Values estimated by a neural network

Calculations on triclinic Sr3O2 in P-1, No. 2 with ML-r2SCAN meta-GGA yield a visible light transmission (VLT) through a 10 nm film of 80.8 %.
Calculations on orthorhombic PtO2(010) on SiO2(101) [I-42d], coincidence cell 2 with ML-r2SCAN+rVV10 yield an interface dipole Δ of -2.04 eV.
With ML-HSE06 hybrid DFT, we obtain for trigonal PbAl2Cl8 in P3m1, No. 156 an estimated E_gap with SO coupling of 4.65 eV.
Calculations on rhombohedral MgAu2RhBa6 in R3, No. 146 with ML-r2SCAN meta-GGA yield a heat of formation with spin-orbit effects included of -0.37 eV atom⁻¹.
With ML-r2SCAN+U, we obtain for orthorhombic AuNiNaO4 in Pmc21, No. 26 a mass density of 6.99 g/cm³.
Calculations on hexagonal In5Al10As3C9 in P63/mmc, No. 194 with ML-r2SCAN shifted to the HSE06 gap yield a refractive index perpendicular to the c axis at 589 nm of 3.51.
With ML-r2SCAN meta-GGA, we obtain for NaPtIr2O6 in Cmmm an elastic modulus c12 of 159 GPa.
Calculations on K4SeBr3 in Cmmm with ML-r2SCAN+rVV10 shifted to the HSE06 gap yield an E_onset (direct absorption, α = 1/μm) of 3.40 eV.